Approximate values from a learned model for real and hypothetical materials (not simulated directly):

Crystal & Space group & System & Functional & Remark & Result \\
\hline
Mg2PtAg2 & P63/mmc, #194 & - & ML-r2SCAN meta-GGA & - & plasma frequency 6.81 eV \\
GaZn5Zr6 & Immm, #71 & (013) face & ML-RPBE & - & adsorption energy of H by RPBE -0.88 eV \\
Ba5Sb4 & Cmce, #64 & Se_Sb & ML-r2SCAN+rVV10 with HSE06 band edges & further charges may be stable & transition level above valence band (+1/0) 0.38 eV \\
Ta2O5 & C2/m, #12 & oxygen vacancy hopping, ion charge: -2, path: the easiest & ML-r2SCAN on a learned potential's paths & - & migration barrier 1.03 eV \\
AlGaN2 (0001) with a Co2Si overlayer & - & - & ML-r2SCAN meta-GGA & - & interface energy 2.23 J/m² \\
Al10Rh2Y & Cmcm, #63 & - & ML-r2SCAN meta-GGA & - & shear modulus 76 GPa \\
amorphous Zr30As15Se55 & - & - & ML-r2SCAN meta-GGA & a learned potential made the glass & static dielectric constant 20.2 \\
crystalline HfWN2 in contact with amorphous Al2O3, interfacial oxygen 7 nm⁻² & - & - & ML-r2SCAN meta-GGA & a learned potential made the glass; this method failed a lab check & effective work function 5.10 eV \\
YGa on F-terminated diamond(111) & - & - & ML-r2SCAN with HSE06 band edges & this method failed a lab check & electron barrier 0.41 eV \\
SnTiO4 & Cm, #8 & Nb_Ti & ML-r2SCAN with HSE06 band edges & further charges may be stable & transition level above valence band (+1/0) 3.08 eV \\
MoZnHg2O6 & Fm-3m, #225 & K_Hg & ML-r2SCAN with HSE06 band edges & further charges may be stable & transition level above valence band (+1/0) 0.47 eV \\
P-3m1 PtTe2(0001) on P4/nmm BaHBr(001) & - & - & ML-r2SCAN+rVV10 with HSE06 band edges & this method failed a lab check & electron barrier 2.39 eV \\
KBr (110) covered by CuPd (110) & - & - & ML-r2SCAN+rVV10 & this method failed a lab check & work of separation 0.61 J/m² \\
B4O4BrCl3 & P4mm & - & ML-r2SCAN+rVV10 & - & hole mass 2.65 m_e \\
Al3Fe10Pd6W5C2N4 & I4/mmm & - & ML-r2SCAN meta-GGA & - & bulk modulus 220 GPa \\
glassy Si0.42Sr0.39Mg0.19O1.42 & - & - & an ML model of a learned potential & - & density 3.46 g/cm³ \\
Li2GeTe2S & Imm2, #44 & Va_S^×, sulfur chemical potential at its upper limit & ML-r2SCAN+rVV10 & - & formation energy 2.04 eV \\
Fe4Ti3HfSb4 & P-43m, #215 & - & ML-r2SCAN meta-GGA & - & bulk modulus 113 GPa \\
amorphous Ge29P12Si12Te47 & - & - & ML-r2SCAN+rVV10 & a learned potential made the glass & Young's modulus 27.6 GPa \\
Mo3O12B2 & P-3, #147 & - & ML-r2SCAN meta-GGA & without LO-TO splitting & highest zone-center phonon 1288 cm-1 \\
GaN & F-43m, #216 & S_N, at the defect's most favorable μ limit & ML-r2SCAN with HSE06 band edges & further charges may be stable & formation energy with Fermi level in mid gap 0.95 eV \\
crystalline Sr3Ru in contact with amorphous HfO2 & - & - & ML-r2SCAN meta-GGA & a learned potential made the glass; this method failed a lab check & effective work function 3.27 eV \\
Ba3Np3Zn2Ni3S11 & P31 & - & ML-r2SCAN meta-GGA & - & hole mass 4.6 m_e \\
Mo3RaO10 & P21/c, #14 & Nb_Mo & ML-DD-RSH-CAM & further charges may be stable & transition level above valence band (+1/0) 2.12 eV \\
U3Fe3AlBi3 & Imm2 & neutral Fe vacancy, Fe-rich & ML-r2SCAN meta-GGA & - & formation energy 0.29 eV \\
NiAl on 4H-SiC(0001) & - & - & ML-r2SCAN with HSE06 band edges & this method failed a lab check & electron barrier 1.30 eV \\
MgF2 (101) covered by Pd (001) & - & - & ML-r2SCAN+rVV10 & this method failed a lab check & work of separation 0.63 J/m² \\
amorphous La66P14Si11Fe9 oxide & - & - & ML-r2SCAN+rVV10 & a learned potential made the glass & formation energy -3.43 eV/atom \\
InPO4 (011) deposited on BaS (100) & - & - & ML-r2SCAN+rVV10 with HSE06 band edges & - & valence offset (film less substrate) -1.98 eV \\
MgZnSiO4 & Pbam & - & ML-HSE06 hybrid DFT & - & electronic permittivity 2.97 \\
a-SiO2/a-HfO2 interface with Sn–Be oxide interlayer (cation ratio 75:25) & - & - & ML-r2SCAN meta-GGA & a learned potential made the glass; this method failed a lab check; the HfO2 is largely crystalline & threshold shift 0.003 V \\
glassy Ga0.13Te0.09Se0.78 & - & - & ML-r2SCAN with HSE06's shift & a learned potential made the glass; this method failed a lab check & predicted Tauc gap 1.13 eV \\